{"formula": "orthorhombic Sr2MgBiSb", "sg": "Cmc21", "case": "Ge substituting for Mg, defect formation energy minimized over growth conditions", "xc": "ML-r2SCAN+rVV10 with HSE06 band edges", "remark": "further charges may be stable", "formation energy ΔEf with the Fermi level at the center of the bandgap [eV]": 1.34}
{"formula": "NiMnO2(OH)", "sg": "Cmc21", "xc": "ML-r2SCAN+U", "predicted bandgap [eV]": 1.90}
{"formula": "BPS4", "sg": "I222", "case": "Os on B's site", "xc": "ML-r2SCAN+rVV10 with HSE06 band edges", "remark": "further charges may be stable", "acceptor level (0/1−) above Ev [eV]": 2.24}
{"formula": "cubic CuS", "sg": "Pm-3m", "xc": "ML-r2SCAN meta-GGA", "B0 [GPa]": 101}
{"formula": "Au", "sg": "Fm-3m", "case": "dilute Ba solute", "xc": "ML-r2SCAN meta-GGA", "impurity solution energy relative to its pure element [eV]": -0.27}
{"formula": "1L-WS2/Ru(10-11) interface", "xc": "ML-r2SCAN+rVV10 with HSE06 band edges", "remark": "this method failed a lab check", "n-type Schottky barrier height [eV]": 0.87}
{"formula": "(10-17) rhombohedral Sr3Zn2As2Se2 surface", "sg": "R-3m", "xc": "ML-r2SCAN+rVV10", "surface energy [J m⁻²]": 0.65}
{"formula": "TiIr/AlN(10-10) stack", "xc": "ML-r2SCAN with HSE06 band edges", "remark": "this method failed a lab check", "n-type Schottky barrier height [eV]": 2.66}
{"formula": "tetragonal Sr2Ga2O5", "sg": "P4/mmm", "xc": "ML-r2SCAN+U", "mh [m_0]": 1.24}
{"formula": "amorphous AlTeTaSiOx (Al:Te:Ta:Si = 36:35:20:9)", "xc": "ML-r2SCAN+rVV10", "remark": "a learned potential made the glass", "tensile modulus [GPa]": 72}
{"formula": "cubic ScHCl2", "sg": "F-43m", "xc": "ML-r2SCAN+rVV10", "E_f [eV per atom]": -1.88}
{"formula": "InP–Hg0.25Mg0.75Se heterointerface grown on ZnTe(001)", "xc": "ML-HSE06 with spin–orbit coupling", "remark": "this method failed a lab check", "CBO (Hg0.25Mg0.75Se − InP) [eV]": 0.20}
{"formula": "BL Cu3Te2O6Br2", "xc": "ML-r2SCAN+rVV10", "remark": "this method failed a lab check", "work of adhesion [J m⁻²]": 0.272}
{"formula": "cubic Cd15SnTe16", "sg": "I-43m", "case": "neutral Cd vacancy, Cd-rich conditions", "xc": "ML-r2SCAN meta-GGA", "defect formation energy [eV]": 1.51}
{"formula": "Ni(111)/Ta3N5(110)", "xc": "ML-r2SCAN+rVV10 with HSE06 band edges", "n-type Schottky barrier height [eV]": 0.51}
{"formula": "V3B2 on Cd2SeTe(001)", "xc": "ML-r2SCAN with HSE06 band edges", "remark": "this method failed a lab check", "n-type Schottky barrier height [eV]": -0.06}
{"formula": "trigonal Cs3ICl2", "sg": "P-3m1", "xc": "ML-r2SCAN+rVV10", "mh [m_0]": 4.7}
{"formula": "rhombohedral YbIrAl2", "sg": "R-3m", "xc": "ML-r2SCAN meta-GGA", "Drude plasma energy ħΩ_p [eV]": 3.32}
{"formula": "orthorhombic PbSnF4", "sg": "Imm2", "xc": "ML-r2SCAN meta-GGA", "static εr": 27.6}
{"formula": "cubic Ta9Al17Os24Rh10", "sg": "Pm-3m", "xc": "ML-r2SCAN meta-GGA", "B0 [GPa]": 277}
{"formula": "monoclinic Fe2Au3Pt2", "sg": "C2/m", "xc": "ML-r2SCAN meta-GGA", "Drude plasma energy ħΩ_p [eV]": 5.01}
{"formula": "cubic MgTe2", "sg": "Pa-3", "xc": "ML-r2SCAN0", "high-frequency dielectric constant": 7.63}
{"formula": "amorphous Sn58Co42 oxide", "xc": "ML-r2SCAN meta-GGA", "remark": "a learned potential made the glass", "low-frequency dielectric constant": 14.3}
{"formula": "tetragonal Zr24Al7MoTe32", "sg": "P-42m", "xc": "ML-r2SCAN+rVV10", "B0 [GPa]": 77}
{"formula": "amorphous Nb–Se–S (11 at.% Nb, 57 at.% Se and 32 at.% S)", "xc": "ML-r2SCAN with HSE06's shift", "remark": "a learned potential made the glass; this method failed a lab check", "predicted optical band gap Eg from the Tauc plot [eV]": 1.48}
{"formula": "amorphous Ta33Ag32Se35", "xc": "ML-r2SCAN+rVV10", "remark": "a learned potential made the glass", "tensile modulus [GPa]": 59}
{"formula": "amorphous GaInSnZnOx (Ga:In:Sn:Zn = 37:37:17:9)", "xc": "ML-r2SCAN+rVV10", "remark": "a learned potential made the glass", "tensile modulus [GPa]": 114}
{"formula": "Co–Mo–P glass (62 at.% Co, 7 at.% Mo and 31 at.% P)", "xc": "ML-r2SCAN meta-GGA", "remark": "a learned potential made the glass", "density [g/cm³]": 7.79}
{"formula": "(103) tetragonal ZrZn3Al2 surface", "sg": "P4/mmm", "xc": "ML-r2SCAN meta-GGA", "work function Φ [eV]": 4.32}
{"formula": "amorphous SiO2/HfO2 with a mixed-oxide dipole layer (75% Th, 25% Mg)", "xc": "ML-r2SCAN meta-GGA", "remark": "a learned potential made the glass; this method failed a lab check; the HfO2 is largely crystalline", "gate threshold voltage shift [V]": -0.387}
{"formula": "monolayer MoSe2 on TaC(100)", "xc": "ML-r2SCAN+rVV10", "unrelaxed interfacial cleavage energy [J m⁻²]": 0.72}
{"formula": "crystalline Ba3Mg on amorphous HfSiO4", "xc": "ML-r2SCAN meta-GGA", "remark": "a learned potential made the glass", "work of separation with slabs frozen at the interface geometry [J m⁻²]": 2.64}